Estimates for ideal, clean interfaces

Crystal  Functional  Remark  Result
P6$_{3}$/mmc Tl(10$\bar{1}$0)/Cmcm Pd$_{3}$Te$_{2}$(021) stack  ML-estimated r²SCAN+rVV10  -  work of interfacial separation 1.4 J/m²
Ba(110)/InTaO$_{4}$(010)  ML-estimated r²SCAN+rVV10  this method failed a lab check: a work of adhesion's change between two substrates  work of separation (WoS) 2.3 J/m²
Fm$\bar{3}$m AcH$_{2}$(111)/F$\bar{4}$3m InP(110) stack  ML-estimated r²SCAN+rVV10  this method failed a lab check: work of separation  work of interfacial separation 1.2 J/m²
I4/mmm Sr$_{3}$Ti$_{2}$O$_{7}$(001)/P$\bar{3}$m1 Tm$_{2}$O$_{2}$S(0001) stack  ML-estimated r²SCAN+rVV10  -  work of interfacial separation 0.8 J/m²
Zn(0001)/Al-terminated AlB$_{2}$(0001)  ML-estimated r²SCAN+rVV10  this method has passed no lab check, and failed one on pairs that react  work of separation (WoS) 1.3 J/m²
I4/mmm KrF$_{2}$(101)/R$\bar{3}$ SbI$_{3}$(01$\bar{1}$2) stack  ML-estimated r²SCAN+rVV10  -  work of interfacial separation 0.4 J/m²
P2$_{1}$/c MoO$_{2}$(100)/I4/mcm W$_{5}$Si$_{3}$(101) stack  ML-estimated r²SCAN+rVV10  -  work of interfacial separation 2.4 J/m²
Fm$\bar{3}$m Li$_{2}$Se(111)/P6$_{3}$/mmc AgCoO$_{2}$(0001) stack  ML-estimated r²SCAN+rVV10  -  work of interfacial separation 1.7 J/m²
Pm$\bar{3}$m YPd$_{3}$(111)/Fm$\bar{3}$m BaF$_{2}$(111) stack  ML-estimated r²SCAN+rVV10  this method failed a lab check: work of separation  work of interfacial separation 0.8 J/m²
I$\bar{4}$3d Y$_{2}$C$_{3}$(100)/Fm$\bar{3}$m TaC(100) stack  ML-estimated r²SCAN+rVV10  -  work of interfacial separation 1.7 J/m²
Pm-3m LaAlO3(110) on R-3m NaLuS2(10-14)  ML-estimated r²SCAN+rVV10  -  work of interfacial separation 1.1 J/m²
R$\bar{3}$m HgIn(01$\bar{1}$2)/R$\bar{3}$m Bi(01$\bar{1}$2) stack  ML-estimated r²SCAN+rVV10  -  work of interfacial separation 0.8 J/m²
Pm$\bar{3}$m YPt$_{3}$(100)/P6/mmm TiB$_{2}$(10$\bar{1}$2) stack  ML-estimated r²SCAN+rVV10  -  work of interfacial separation 4.6 J/m²
P6222 CrSi2(10-10) on F-43m CdTe(100)  ML-estimated r²SCAN+rVV10  -  work of interfacial separation 1.4 J/m²
P4/mmm FePt(101)/Pm$\bar{3}$m RuAl(100) stack  ML-estimated r²SCAN+rVV10  -  work of interfacial separation 4.1 J/m²
Zr(0001) on TaN(110) (rock salt structure)  ML-estimated r²SCAN+rVV10  this method has passed no lab check, and failed one on pairs that react  work of separation (WoS) 4.3 J/m²
P-62m TaN(10-10) on P-6m2 WC(11-20)  ML-estimated r²SCAN+rVV10  -  work of interfacial separation 7.6 J/m²
Cu(001)/NbSi$_{2}$(0001)  ML-estimated r²SCAN+rVV10  this method has passed no lab check, and failed one on pairs that react  work of separation (WoS) 3.6 J/m²
Ir(111)/Sr-terminated SrZrO$_{3}$(101)  ML-estimated r²SCAN+rVV10  this method failed a lab check: a work of adhesion's change between two substrates  work of separation (WoS) 1.1 J/m²
Fm$\bar{3}$m MnS(100)/Fm$\bar{3}$m KF(100) stack  ML-estimated r²SCAN+rVV10  -  work of interfacial separation 0.7 J/m²
Fm$\bar{3}$m Au(111)/P2$_{1}$/m TiS$_{3}$(001) stack  ML-estimated r²SCAN+rVV10  this method failed a lab check: work of separation  work of interfacial separation 0.6 J/m²
Fm$\bar{3}$m YP(100)/P$\bar{3}$m1 Ag$_{2}$F(10$\bar{1}$0) stack  ML-estimated r²SCAN+rVV10  -  work of interfacial separation 1.8 J/m²
P4/mbm Hf$_{3}$Ge$_{2}$(100)/Cmmm Ta$_{5}$B$_{6}$(010) stack  ML-estimated r²SCAN+rVV10  -  work of interfacial separation 3.9 J/m²
P$\bar{4}$m2 InGaAs$_{2}$(001) [zincblende (100)]/P$\bar{3}$m1 CaMg$_{2}$As$_{2}$(10$\bar{1}$1) stack  ML-estimated r²SCAN+rVV10  -  work of interfacial separation 0.8 J/m²
Pm$\bar{3}$m NdZn(111)/Cmce P(010) stack  ML-estimated r²SCAN+rVV10  this method failed a lab check: work of separation  work of interfacial separation 2.1 J/m²
I$\bar{4}$2m Cu$_{2}$CdSiTe$_{4}$(110)/Fm$\bar{3}$m BaF$_{2}$(110) stack  ML-estimated r²SCAN+rVV10  -  work of interfacial separation 0.4 J/m²
I4/mmm Mn$_{2}$Au(001)/P4/mbm Mo$_{3}$B$_{2}$(110) stack  ML-estimated r²SCAN+rVV10  -  work of interfacial separation 4.8 J/m²
P$\bar{6}$2m Pd$_{2}$Si(0001)/Pmc2$_{1}$ AlInN$_{2}$(010) [wurtzite (10-10)] stack  ML-estimated r²SCAN+rVV10  this method failed a lab check: work of separation  work of interfacial separation 2.7 J/m²
P$\bar{3}$m1 Sb$_{2}$Te(0001)/P6$_{3}$/mmc Nb$_{2}$AlC(0001) stack  ML-estimated r²SCAN+rVV10  -  work of interfacial separation 2.2 J/m²
P6$_{3}$/mmc La(0001)/Fm$\bar{3}$m Pt(100) stack  ML-estimated r²SCAN+rVV10  -  work of interfacial separation 4.9 J/m²
P4/mmm MnPd(110)/R$\bar{3}$m PdCoO$_{2}$(01$\bar{1}$5) stack  ML-estimated r²SCAN+rVV10  -  work of interfacial separation 2.9 J/m²
Im-3m Nb(111) on P-3m1 Ta2C(0001)  ML-estimated r²SCAN+rVV10  -  work of interfacial separation 4.3 J/m²